Rough figures, taken from calculations and perturbed at random

{"compound": "Ge", "system": "interstitial F atom with charge -1, diamond-cubic", "method": "approximate r2SCAN", "activation energy for migration (in all three dimensions) [eV]": 0.77}
{"compound": "La2O3", "system": "interstitial Ni atom with charge 0, hexagonal", "method": "approximate HSE06", "rate-limiting migration barrier (within the (0 0 1) plane) [eV]": 1.49}
{"compound": "ZrO2", "space_group": "P21/c", "system": "interstitially diffusing Ni carrying total charge +2, monoclinic", "method": "approximate HSE06", "remark": "At the highest saddle the closed shell isn't the lowest electronic state; If the spin changes on the way, to 2 unpaired electrons, the barrier in r2SCAN could be as low as 3.06 eV; If the spin changes on the way, to 2 unpaired electrons, the barrier in HSE06 could be as low as 2.79 eV", "hopping barrier for long-range diffusion (within the (1 0 0) plane) [eV]": 3.32}
{"compound": "Sc2O3", "space_group": "Ia-3", "system": "He migration by the interstitial mechanism, bixbyite, charge 0", "method": "approximate HSE06", "migration barrier (in all three dimensions) [eV]": 0.89}
{"compound": "CoSi2", "system": "diffusing C interstitials, fluorite-type", "method": "approximate r2SCAN", "remark": "The final single points moved r2SCAN's barrier by -0.31 eV, so it depends on the k-points, or on which electronic state a run finds; In r2SCAN a form with the displaced host atom further from the guest, or the host further rearranged, lies up to 0.5 eV below the lowest compact form", "migration barrier (at least along [0 1 1]) [eV]": 0.87}
{"compound": "bulk 2H-WSe2", "system": "-1 state of interstitial Br", "method": "approximate r2SCAN", "remark": "r2SCAN's barrier changed by -0.36 eV from the smaller supercell to the larger, so it may not be converged in the cell's size", "energy barrier for diffusion (excluding formation) (within the (0 0 1) plane) [eV]": 1.56}
{"compound": "zinc-blende InP", "system": "vanadium diffusing interstitially, charge state +3, unpaired electrons: 2", "method": "approximate r2SCAN", "remark": "The program warned of excitonic_instability at the lowest form or on the highest hop, so an electronic state may not be the lowest", "E_mig for 3D diffusion [eV]": 1.57}
{"compound": "Al2O3", "system": "Co_i [+1], corundum, unpaired electrons: 2", "method": "approximate HSE06", "long-range migration barrier (within the (0 0 1) plane) [eV]": 2.84}
{"compound": "AlN", "system": "Zn_Al bound to a nearest-neighbour Al vacancy with charge -4, wurtzite", "method": "approximate r2SCAN", "remark": "The guest and the vacancy have formal charges of one sign, so they may repel, and be kept together only by the definition", "migration barrier (within the (0 0 1) plane) [eV]": 2.58}
{"compound": "SiC", "space_group": "P63mc", "system": "migration of interstitial Ca, 4H, charge +2", "method": "approximate r2SCAN", "energy barrier for diffusion (excluding formation) (within the (0 0 1) plane) [eV]": 2.63}
{"compound": "zinc-blende AlAs", "system": "0 state of O atom at an interstitial site", "method": "approximate r2SCAN", "remark": "The program warned of excitonic_instability at the lowest form or on the highest hop, so an electronic state may not be the lowest", "migration barrier (in all three dimensions) [eV]": 1.49}
{"compound": "Co", "space_group": "P63/mmc", "system": "Au migration by the vacancy mechanism, hcp, on Co's site, paired with a vacancy of Co", "method": "approximate r2SCAN", "migration barrier (in all three dimensions) [eV]": 0.88}